Surrogate-model predictions (not calculations).

Within ML-r2SCAN+U, with HSE06's ε∞, CaTiF5 (C2/c) is found to have a static k value of 6.6.